A machine-learned model estimated all of the following values to approximate the stated functional; they are not calculations or measurements. Some random noise has been added.

For interstitial S at the interface of V3Rh (relaxed from COD 1538188) on Ge(111) (remark: an idealized interface), the surrogate r2SCAN segregation energy per atom (most stable interface position minus a position inside the semiconductor) is -2.26 eV.
Note on substitutional N on the Si site at the buried interface of HfN-covered Si(110) (remark: an idealized interface): segregation energy with surrogate r2SCAN is -1.9 eV.
For a vacancy with one S and three Al on neighbouring lattice sites in Si (Fd-3m) (remark: all defects neutral), the overall binding energy at the surrogate HSE06 level of theory is 6.3 eV.
Based on surrogate HSE06, the neutral binding energy (referenced to the two isolated neutral defects, positive if pairing is favoured) for the Pd_Ge substitutional defect and an extra W atom between lattice sites side by side in SiGe, ordered as zinc blende (the real alloy is random) is estimated at 2.0 eV.
Within the surrogate r2SCAN approximation, the interface segregation energy (referenced to the dopant inside the semiconductor, negative if the best interface site attracts it) for the Ga-on-Si substitution at the SiGe(001) face beneath a layer of Os (hcp) (remark: an idealized interface) takes the value -0.83 eV.
The surrogate r2SCAN data give the work of adhesion (energy per area to part the interface into relaxed surfaces, leaving the impurity where the energy is lower) for an overlayer of Al(001) on β-gallia-type Ga2O3(010) with an amount of Cl equivalent to 0.92 ML at the buried interface (remark: not checked against measurements) as 1.1 J/m2.
The surrogate HSE06 value of the neutral-pair binding energy for a pair of adjacent defects in silicon comprising substitutional Cd and Ta at an interstitial site is 1.8 eV.
Method: surrogate HSE06; property: binding energy (neutral pair relative to its separate neutral parts, positive if bound); structure: the Ca-on-Ge substitution adjacent to O at a site normally held by Si in SiGe, ordered as zinc blende (the real alloy is random); value: 3.6 eV.
The surrogate r2SCAN prediction for the segregation energy (best interface site versus semiconductor bulk, negative values favour pile-up) of the Ta_i defect at an interface site in the NiSi (MnP type)/Ge(001) stack (remark: an idealized interface) is about -2.99 eV.
Note on InGaAs2 containing interstitial Fe and a single Sb atom replacing As as nearest neighbours: pair binding energy (energy of the isolated neutral defects minus that of the neutral pair) with surrogate HSE06 is 0.3 eV.
Note that the surrogate r2SCAN interface segregation energy (lowest-energy interface site minus semiconductor bulk site) for a single In atom replacing Ge located at the Ge(001)/NiGa boundary (remark: an idealized interface) is about -0.7 eV.
In surrogate HSE06, the interstitial-to-cluster binding energy associated with a single Sc interstitial held at a vacancy whose nearest neighbours include three C in Si (remark: all defects neutral) is 6.06 eV.
As for Ga at a site normally held by Ge directly beside the Fe-on-Si substitution in SiGe, ordered as zinc blende (the real alloy is random), the neutral binding energy (referenced to the two isolated neutral defects, positive if pairing is favoured) with surrogate HSE06 comes out at 0.2 eV.
The table lists the surrogate HSE06 pair stabilization energy (energy saved by combining two neutral defects into a neutral complex) for Ti at a site normally held by La adjacent to the Cl-on-O substitution in rhombohedral LaAlO3 as 2.00 eV.
As for Cr(110)/rock salt-type MgO(001) with Zr at a coverage of 0.58 ML between film and substrate (remark: not checked against measurements), the impurity-modified work of separation with surrogate r2SCAN comes out at 0.9 J/m².
For the interstitial trapping energy of the AlV cluster in Si after capturing H at an interstitial site (remark: all defects neutral), surrogate HSE06 yields 2.36 eV.
The surrogate HSE06 prediction for the neutral complex binding energy of Nb at a site normally held by Si paired with vanadium on the Si sublattice at nearest-neighbour distance in silicon is about 2.2 eV.
